A fitted model's guesses for known or invented materials

We ran ML-r²SCAN on the Sn–Zr antisite pair in Zr$_{3}$Sn (Pm$\bar{3}$n) (charge: 0) and found that its swap energy ΔE$_{swap}$ for two nearby atoms is 1.1 eV.
When Fm-3m Rb2PtCl6(110) on R3m MoS2(0001) is calculated with ML-r2SCAN+rVV10 (remark: this method failed a lab check), the W$_{sep}$ is 0.2 J/m2.